Surrogate-model predictions

Compound; Space group; System; Method; Remark; Result
4H-silicon carbide; -; N_C-S_Si complex; surrogate HSE06; shallow levels aren't counted; (+/0) donor level above the valence band 2.92 eV
monoclinic hafnia; P21/c, No. 14; W_Hf-W_Hf complex; ML-HSE06; shallow levels aren't counted; (3+/2+) triple donor level above the valence band 2.56 eV